Surrogate-model predictions

surrogate r²SCAN+rVV10 gives hexagonal Ru (10-11) on top of D8m V5Si3 (100) an ideal work of separation of 5.4 J m⁻².